# Learned estimates of DFT results (not calculations)

Sc₅Rh₆Mg [Immm] by ML-r2SCAN meta-GGA -> plasma frequency 4.33 eV
Hf₂CoCu [P2₁/m] by ML-r2SCAN meta-GGA -> plasma frequency 2.57 eV
SrZr₂N₃ [P3̄m1] by ML-r2SCAN meta-GGA -> plasma frequency 4.15 eV
Y₃NiRu₂Al₃ [P6̄2m] by ML-r2SCAN meta-GGA -> plasma frequency 3.49 eV
Ni3Zn6Au2 [P-1] by ML-r2SCAN meta-GGA -> plasma frequency 5.46 eV
Mn₄CuPd [P4/mmm] by ML-r2SCAN meta-GGA -> plasma frequency 3.98 eV
Ta₅As₄ [I4/m] by ML-r²SCAN+rVV10, from the Fermi surface -> direction-averaged plasma frequency 2.84 eV
LaScGa₂Co₈ [P1] by ML-r2SCAN meta-GGA -> plasma frequency 2.58 eV